SrSnO3/SrSn0.5Ti0.5O3 on BaHf0.75Sn0.25O3(001); an ML model of a dielectric-dependent hybrid + SOC (remark: this method failed a lab check); electron barrier from the first layer into the second: 1.2 eV
La0.5Bi0.5ScO3/BaSnO3 heterojunction, coherently strained to (001)-oriented PbSnO3; an ML model of a dielectric-dependent hybrid + SOC (remark: this method failed a lab check); electron barrier from the first layer into the second: -1.9 eV
La0.5Y0.5ScO3/PbHfO3 heterojunction, coherently strained to (001)-oriented KNbO3; an ML model of a dielectric-dependent hybrid + SOC (remark: this method failed a lab check); electron barrier from the first layer into the second: -2.5 eV
SrTi0.25Ge0.75O3/La0.5Bi0.5GaO3 heterojunction, coherently strained to (001)-oriented Sr0.5Pb0.5Ti0.75Ge0.25O3; an ML model of a dielectric-dependent hybrid + SOC (remark: this method failed a lab check); electron barrier from the first layer into the second: 0.6 eV
β-Al0.75In0.5Ga0.75O3/β-In0.25Ga1.75O3 heterojunction, coherently strained to (010)-oriented β-Al0.25In0.5Ga1.25O3; an ML model of a dielectric-dependent hybrid + SOC (remark: this method failed a lab check); electron barrier from the first layer into the second: -0.3 eV
β-Al0.5Ga1.5O3/β-AlGaSe3 on β-Ga2O3(010); an ML model of a dielectric-dependent hybrid + SOC (remark: this method failed a lab check); electron barrier from the first layer into the second: -0.2 eV
K0.5Na0.5TaO3/Sr0.5Pb0.5TiO3 heterojunction, coherently strained to (001)-oriented GdLuO3; an ML model of a dielectric-dependent hybrid + SOC (remark: this method failed a lab check); electron barrier from the first layer into the second: -0.2 eV
PbZr0.25Sn0.75O3/SrSnO3 on NdScO3(001); an ML model of a dielectric-dependent hybrid + SOC (remark: this method failed a lab check); electron barrier from the first layer into the second: -0.2 eV
YScO3/CaSnO3 heterojunction, coherently strained to (001)-oriented SrTiO3; an ML model of a dielectric-dependent hybrid + SOC (remark: this method failed a lab check); electron barrier from the first layer into the second: -2.5 eV
BiAlO3/Ba0.5Pb0.5TiO3 heterojunction, coherently strained to (001)-oriented PbTiO3; an ML model of a dielectric-dependent hybrid + SOC (remark: this method failed a lab check); electron barrier from the first layer into the second: 0.0 eV
Ba0.5Pb0.5Sn0.75Ti0.25O3/PbSn0.5Ti0.5O3 on SrTiO3(001); an ML model of a dielectric-dependent hybrid + SOC (remark: this method failed a lab check); electron barrier from the first layer into the second: -0.3 eV
β-Al1.5In0.5O3/β-In0.25Ga1.75O3 heterojunction, coherently strained to (010)-oriented β-Al0.5Ga1.5O3; an ML model of a dielectric-dependent hybrid + SOC (remark: this method failed a lab check); electron barrier from the first layer into the second: -1.1 eV
β-Al1.25In0.25Ga0.5O3/β-Al0.25Ga1.75O3 heterojunction, coherently strained to (010)-oriented β-AlGaO3; an ML model of a dielectric-dependent hybrid + SOC (remark: this method failed a lab check); electron barrier from the first layer into the second: -0.5 eV
LaAl0.5Lu0.5O3/SrZrO3 heterojunction, coherently strained to (001)-oriented AgTaO3; an ML model of a dielectric-dependent hybrid + SOC (remark: this method failed a lab check); electron barrier from the first layer into the second: -1.4 eV
Ca0.5Pb0.5Sn0.75Ti0.25O3/CaHfO3 heterojunction, coherently strained to (001)-oriented AgTaO3; an ML model of a dielectric-dependent hybrid + SOC (remark: this method failed a lab check); electron barrier from the first layer into the second: 1.7 eV
PbZrO3/PbSnO3 on SrZr0.75Ge0.25O3(001); an ML model of a dielectric-dependent hybrid + SOC (remark: this method failed a lab check); electron barrier from the first layer into the second: -0.6 eV